Estimates, from a fitted model

Columns: ML-estimated modulus of rigidity [GPa]; ML-estimated enthalpy of formation ΔH_f [eV atom⁻¹]; ML-estimated bulk modulus B [GPa]; ML-estimated CTE [10⁻⁶/K]; ML-estimated volume per atom [Å³/atom]
MgNaHSO5 | 35.6 -2.10 56 17 10.57
Fe0.7Cr0.3C0.97 | 121 0.02 224 9 8.80
Mn3Al2Ge3O12 | 85 -2.44 172 6.3 10.37
Hg1.5Ir2.5 | 71 0.22 200 9 16.57
Au2Hf | 48.3 -0.60 167 11 18.02
Mn3SC (Pm-3m) | 69 -0.38 120 14 11.96
CdNbNi2As2 (F-43m) | 51 -0.41 135 12 15.72
Rb0.97Cs0.03Cl | 7.5 -2.25 16.5 38 36.1
AlCI2 | 7.8 -0.25 14.7 22 31.0
Fe2GeC | 75 -0.02 169 12 10.62
Rh0.8Co0.2 | 131 0.02 250 10 13.35
Yb0.2Lu0.8 | 18.7 -0.05 33.2 14 33.1
Zr6AlSiC4 | 118 -0.96 156 8 15.22
Ti3Nd4O12 | 82 -3.63 168 10 12.19
AgMgP2N2F7 | 16.4 -2.33 33.6 19 13.89
Si5Lu | 60 -0.19 97 8.0 18.53
Fe3Te2 | 25.0 -0.14 46.9 17 18.33
RuIn | 73 -0.06 166 11 16.62
Gd3Be2I4Cl9 | 8.8 -1.99 20.1 22 30.1
V6Ru3Rh | 95 -0.29 244 8 13.56
Rb5SbF8 | 9.3 -2.77 22.3 32 21.1
TaC0.6Si0.4 | 135 -0.61 258 7.5 13.00
Ca0.01Mg0.01Mn0.588Ni0.392CO3 | 51 -1.70 118 12 9.90
GaH9C3 | 5.1 -0.06 8.4 30 10.19